Calculated results with some random noise added

HfO2 (space group Pca21), Ta atom occupying a Hf site next to an Y_Hf substitution / approximate HSE06 (remark: some electrons of Ta_Hf–Y_Hf(-3) may be the host's own) / transition level below conduction band (-1/-3): 0.98 eV